{"formula": "Pb2Cu5Mg2LuS8", "sg": "C2/m", "xc": "ML-DFT-HSE06", "estimated E_g [eV]": 2.00}
{"formula": "SnGa2Y", "sg": "I4/mmm", "xc": "ML-r2SCAN+rVV10", "elastic shear modulus [GPa]": 43.3}
{"formula": "SnTi5As2", "sg": "I4/mcm", "case": "(100) surface", "xc": "an ML model of the study of adsorption in HSE06+D4 (starting from r2SCAN's structures)", "energy of adsorption of nitrogen from D4-corrected HSE06 [eV]": -3.12}
{"formula": "ScC7N8", "sg": "Cm", "xc": "ML-DFT-r2SCAN", "electronic dielectric constant": 3.17}
{"formula": "Ag8Cu4MnSc3F28", "sg": "Pm", "xc": "ML-DFT-HSE06", "estimated E_g [eV]": 1.53}
{"formula": "Sr2ErSnN3", "sg": "I-42m", "xc": "ML-DFT-r2SCAN", "formation energy per atom [eV atom⁻¹]": -0.96}
{"formula": "W", "sg": "Im-3m", "case": "copper dissolved at low concentration", "xc": "ML-DFT-r2SCAN", "enthalpy of dissolution of the solute from its elemental form [eV]": 1.63}
{"formula": "palladium in ruthenium at 600 K", "xc": "ML-DFT-r2SCAN", "Gibbs energy of GB segregation [eV]": -0.38}